Formula  Symmetry  Case  Theory  Remark  Donor level (0/+1) above Ev [eV]
Ge  Cmcm  As on Ge's site  ML-HSE  further charges may be stable  0.72
LuTaO4  C2/c  Ta on the Lu site  ML-DD-RSH-CAM  further charges may be stable  5.82
Sr3WO6  R-3  Cl on O's site  ML-HSE  further charges may be stable  3.79
Ba3Si2As4  C2/c  As vacancy  ML-DD-RSH-CAM  further charges may be stable  1.44
ZnO  F-43m  O on the Zn site  ML-r²SCAN+rVV10 with HSE06 band edges  further charges may be stable  0.99
Ba2InGeN  P21/m  substitutional Be impurity at the Ba site  ML-r²SCAN+rVV10 with HSE06 band edges  further charges may be stable  0.01
In3GaAl4As8  P-4  In on As's site  ML-DD-RSH-CAM  further charges may be stable  0.70
C8H10N4O4  P-1  interstitial O  ML-r²SCAN with HSE06 band edges  further charges may be stable  0.70